Machine-learning estimates, not calculations

| compound | space group | system | functional | remark | result |
|---|---|---|---|---|---|
| bixbyite Y2O3 | - | one Ti atom in place of a host Y atom with the Al-on-Y substitution as its nearest neighbour | ML-predicted HSE06 | shallow levels aren't counted | thermodynamic +1/0 level above the valence band 3.89 eV |
| 4H-SiC | - | substitutional Sc on the Si site with a single Mn atom replacing C as its nearest neighbour | ML-estimated HSE06 | shallow levels aren't counted | transition level above valence band (+2/+1) 0.87 eV |
| zinc-blende GaSb | F-43m | Ca at a Ga site next to Ni on the Ga site | ML-estimated HSE06 | - | complex binding energy, Ca_Ga(-1) + Ni_Ga(-1) → Ca_Ga–Ni_Ga(-2) -0.16 eV |
| polar orthorhombic HfO2 | Pca21 | nearest-neighbor pair of interstitial O and a Co interstitial | surrogate HSE06 | - | binding energy for Co_i(0) + O_i(-2) → Co_i–O_i(-2) 0.44 eV |
| α-Al2O3 | - | complex of a missing aluminum atom and an O_i interstitial | surrogate HSE06 | shallow levels aren't counted | distance of the -3/-5 level below the conduction band 2.93 eV |
| diamond cubic Si | Fd-3m | P_Si-H_i complex | estimated HSE06 | - | binding energy (attraction positive) for P_Si(+1) + H_i(+1) → P_Si–H_i(+2) -0.48 eV |
| hexagonal La2O3 | - | F on O's site next to Ga on La's site | estimated HSE06 | - | binding energy (positive if they attract) (F_O(0) + Ga_La(-2) → F_O–Ga_La(-2)) 0.45 eV |
| SnO | P4/nmm | As atom at an interstitial site [+3], tetragonal | ML-r2SCAN | - | activation energy for migration 0.98 eV |
| rutile GeO2 | - | complex of Mo replacing a Ge atom and an O vacancy | ML-predicted HSE06 | shallow levels aren't counted | transition level above valence band (+2/+1) 2.17 eV |
| Cu2O | - | Pd(i), q = +3, cuprite | ML-predicted r2SCAN | - | hopping barrier for long-range diffusion 0.86 eV |
| wurtzite GaN | P63mc | Na interstitial beside K replacing a Ga atom | ML-HSE06 | - | binding energy for K_Ga(0) + Na_i(+1) → K_Ga–Na_i(+1) 0.54 eV |
| LaAlO3 | R-3c | migration of interstitial N, rhombohedral, charge +3 | ML-predicted HSE06 | - | activation energy for migration 1.12 eV |
| 2H-MoS2 | P63/mmc | vacancy left by a missing Mo atom adjacent to the La-on-Mo substitution | ML-estimated HSE06 | - | fixed-charge binding energy for La_Mo(-1) + v_Mo(0) → La_Mo–v_Mo(-1) 1.91 eV |
| quartz (SiO2) | P3221 | nearest-neighbor pair of an extra, interstitial lithium atom and copper in place of one silicon atom | ML-estimated HSE06 | - | fixed-charge binding energy for Cu_Si(-3) + Li_i(+1) → Cu_Si–Li_i(-2) 3.65 eV |
| β-Si3N4 | - | Ga_N-Lu_Si pair | ML-HSE06 | - | E_B (neutral) 2.49 eV |
| tetragonal SrTiO3 | I4/mcm | one Ca atom in place of a host Sr atom adjacent to substitutional Zn on the Ti site | ML-estimated HSE06 | - | binding energy at E_F = the host's own trapped hole's level 0.16 eV |